Estimates, from a fitted model

# ML-estimated band gap [electron volts]; ML-estimated energy of formation [eV/atom]; ML-estimated point of fusion [K]
BaIn2MgO5, 3.09 -2.38 1800
TmNbHg3S7, 1.83 -0.87 1200
Sc0.2Ga0.8N, 3.56 -0.96 2200
Al0.067Ir0.603Se2, 0.99 -0.40 1300
Cs4Al2O5, 4.67 -2.47 1300
Cs2SrSn3Se8, 1.99 -0.98 970
KCu0.2Zn1.8BBr2O3, 4.76 -1.93 1000
NaIn0.96Al0.04SnS4, 2.44 -0.83 950
Cs2HgGe2S6, 2.79 -0.81 910
Cs2SrTa2Sn3S13, 1.88 -1.07 1200
KHgAsS3, 2.31 -0.58 750
K0.95Cs0.05BaFe5O9 (No. 14), 1.97 -1.96 1600
FeGa2.78Al0.22 (No. 136), 0.40 -0.22 1000
Na6MgSe4 (No. 186), 2.99 -1.29 1200
Nd3MoO7, 1.77 -3.26 2000
Ga1.8Cu0.53Se2.47, 1.67 -0.68 1300
cesium strontium chloride, 7.78 -2.66 1100
Mg0.96Cd11.04Ge17B8O58, 4.43 -2.02 1500
P21/c SiSb2Te4, 0.54 -0.15 820
Yb0.9Er0.1F3 (No. 62), 5.15 -4.20 1500
Fe2SiTe4, 0.45 -0.21 1000
Sr1.74La0.26FePO6, 2.38 -2.89 1600
P21/c Ca2BiP3O11, 4.37 -2.66 1400
Pr2.7La0.3WO6Cl3, 3.51 -3.08 1700
CsCd0.97Mg0.03Sb, 0.49 -0.47 950
Dy4Ge(SeO)4, 1.59 -2.67 1700
Ba1.2Sr0.8Ge, 0.70 -0.58 1300
YZn2Sn2AsP4, 1.16 -0.50 1200
Zn0.89Hg0.11Se, 1.92 -0.78 1500
Ba2PSbS5 (No. 4), 2.50 -1.34 1200
Ga0.9Hg0.11Sb0.89Te0.1, 0.61 -0.21 880
Ag0.03GaTl0.97Te2, 0.95 -0.41 1000